## CsSrSb (Pnma), (100) surface
ML-r2SCAN results
surface energy: 0.30 J/m²

## BaCd/amorphous ZrO$_{2}$
ML-r2SCAN results
remark: a learned potential made the glass; this method failed a lab check
effective workfunction Φ$_{eff}$: 3.54 eV

## FeNbO$_{4}$ (ferric niobate) (P2$_{1}$2$_{1}$2), 300 K
ML-r2SCAN+U results
lattice thermal conductivity κ$_{pure}$ of isotopically pure material: 5.1 W/(m K)

## Co$_{2}$AlSi$_{2}$(0001) [P-3m1]/BaF$_{2}$(111) [Fm-3m] interface
ML-r2SCAN+rVV10 results
remark: this method failed a lab check
ideal work of separation: 0.68 J/m²